Approximate values from a learned model for known or invented materials.

GdB6 on AlN(000-1) by ML-r2SCAN with HSE06 band edges (remark: this method failed a lab check; 4f levels left out) → electron barrier height 2.56 eV
Fe5Si3/Si (110) metal-semiconductor junction, with In segregated at the interface by ML-r2SCAN with HSE06 band edges (remark: this method failed a lab check) → electron barrier height 0.45 eV
TaCr2/c-BN (001) metal-semiconductor junction by ML-r2SCAN with HSE06 band edges (remark: this method failed a lab check) → electron barrier height 3.19 eV
CoSi2/6H-SiC (000-1) metal-semiconductor junction by ML-r2SCAN with HSE06 band edges (remark: this method failed a lab check) → electron barrier height 1.12 eV
HfZn2/α-Ga2O3 (11-20) metal-semiconductor junction by ML-r2SCAN with HSE06 band edges (remark: this method failed a lab check) → electron barrier height 0.29 eV
Zr5Si3 on c-BN(001) by ML-r2SCAN with HSE06 band edges (remark: this method failed a lab check) → electron barrier height 3.13 eV
V3Sn/AlN (0001) metal-semiconductor junction by ML-r2SCAN with HSE06 band edges (remark: this method failed a lab check) → electron barrier height 2.17 eV
Ti3Ir on GaN(000-1) by ML-r2SCAN with HSE06 band edges (remark: this method failed a lab check) → electron barrier height 0.75 eV
Ta2Ni/F-terminated diamond (110) metal-semiconductor junction by ML-r2SCAN with HSE06 band edges (remark: this method failed a lab check) → electron barrier height 0.87 eV
Zr2Cu/β-Ga2O3 (100) metal-semiconductor junction by ML-r2SCAN with HSE06 band edges (remark: this method failed a lab check) → electron barrier height 0.10 eV
Ca5Sb3/Ga2AsSb (001) metal-semiconductor junction by ML-r2SCAN with HSE06 band edges (remark: this method failed a lab check) → electron barrier height -0.07 eV
YCu2/AlN (000-1) metal-semiconductor junction by ML-r2SCAN with HSE06 band edges (remark: this method failed a lab check) → electron barrier height 2.43 eV
MoNi3/H-terminated diamond (100) metal-semiconductor junction by ML-r2SCAN with HSE06 band edges (remark: this method failed a lab check) → electron barrier height 4.86 eV
Ti3Ga/Si (100) metal-semiconductor junction by ML-r2SCAN with HSE06 band edges (remark: this method failed a lab check) → electron barrier height 0.30 eV
YB2/InGaP2 (001) metal-semiconductor junction by ML-r2SCAN with HSE06 band edges (remark: this method failed a lab check) → electron barrier height 0.61 eV
YSe/3C-SiC (110) metal-semiconductor junction by ML-r2SCAN with HSE06 band edges (remark: this method failed a lab check) → electron barrier height 0.87 eV
VP on Si(111) by ML-r2SCAN with HSE06 band edges (remark: this method failed a lab check) → electron barrier height 0.52 eV
HfSi2 on 6H-SiC(0001) by ML-r2SCAN with HSE06 band edges (remark: this method failed a lab check) → electron barrier height 1.01 eV
Ti4P3/Si (111) metal-semiconductor junction by ML-r2SCAN with HSE06 band edges (remark: this method failed a lab check) → electron barrier height 0.34 eV
W2B/BAs (001) metal-semiconductor junction by ML-r2SCAN with HSE06 band edges (remark: this method failed a lab check) → electron barrier height 1.22 eV
HfGe/CdZnTe2 (001) metal-semiconductor junction by ML-r2SCAN with HSE06 band edges (remark: this method failed a lab check) → electron barrier height 0.71 eV
ScSb/Si (111) metal-semiconductor junction, with Ga segregated at the interface by ML-r2SCAN with HSE06 band edges (remark: this method failed a lab check) → electron barrier height 0.42 eV
ZrAs/AlN (0001) metal-semiconductor junction by ML-r2SCAN with HSE06 band edges (remark: this method failed a lab check) → electron barrier height 2.37 eV
Cr3Ga/InAlAs2 (001) metal-semiconductor junction by ML-r2SCAN with HSE06 band edges (remark: this method failed a lab check) → electron barrier height 0.54 eV
ZrOs/H-terminated diamond (110) metal-semiconductor junction by ML-r2SCAN with HSE06 band edges (remark: this method failed a lab check) → electron barrier height 4.53 eV
YB2 on ZnO(0001) by ML-r2SCAN with HSE06 band edges (remark: this method failed a lab check) → electron barrier height -0.43 eV
HfIr3 on ZnO(0001) by ML-r2SCAN with HSE06 band edges (remark: this method failed a lab check) → electron barrier height -0.71 eV
AuZn/Ge (100) metal-semiconductor junction by ML-r2SCAN with HSE06 band edges (remark: this method failed a lab check) → electron barrier height 0.68 eV
Ti2AlN on Ge(111) by ML-r2SCAN with HSE06 band edges (remark: this method failed a lab check) → electron barrier height 0.48 eV
YGe/O-terminated diamond (100) metal-semiconductor junction by ML-r2SCAN with HSE06 band edges (remark: this method failed a lab check) → electron barrier height 3.88 eV
La4Rh3/ZnO (000-1) metal-semiconductor junction by ML-r2SCAN with HSE06 band edges (remark: this method failed a lab check) → electron barrier height -0.10 eV
Ni3B on ZnS(110) by ML-r2SCAN with HSE06 band edges (remark: this method failed a lab check) → electron barrier height 1.38 eV